* barium selenide (space group P-3m1): ML-r2SCAN+rVV10 hole effective mass along c 0.58 m0
* Tl2NaNbS4 (space group Fddd): ML-r2SCAN+rVV10 E_form (SOC) -0.93 eV atom⁻¹
* Y7InSe5 (space group Cmcm): ML-r2SCAN+rVV10 compressional wave velocity 4.72 km s⁻¹
* AgScTe2 (space group P3m1): ML-r2SCAN stiffness matrix element C33 85 GPa